Machine-learning estimates, not calculations

I-4 Zr3Te(101) on P-6m2 WC(10-11); ML-estimated r²SCAN+rVV10; work of separation 3.87 J/m²
Mo3Te4 (10-11) (R-3) on top of V3S (101) (I-42m); ML-estimated r²SCAN+rVV10; work of separation 2.1 J/m²
Ni3Si (100) (Pm-3m) on top of Pd (111) (Fm-3m); ML-estimated r²SCAN+rVV10; work of separation 4.73 J/m²
Pm-3n V3Si(100) on P63mc CdSe(11-20); ML-estimated r²SCAN+rVV10 (remark: this method failed a lab check: work of separation); work of separation 1.93 J/m²
Co (100) (Fm-3m) on top of FeS2 (100) (Pa-3); ML-estimated r²SCAN+rVV10 (remark: this method failed a lab check: work of separation); work of separation 2.52 J/m²
Pb (111)/FeSi-type RhSi (001) interface; ML-estimated r²SCAN+rVV10 (remark: this method has passed no lab check, and failed one on pairs that react); work of separation 1.45 J/m²
La2Si2O7 (001) (P2_1/c) on top of CaAl4O7 (100) (C2/c); ML-estimated r²SCAN+rVV10; work of separation 1.86 J/m²
Fe2B (001) (I4/mcm) on top of Au (111) (Fm-3m); ML-estimated r²SCAN+rVV10; work of separation 3.19 J/m²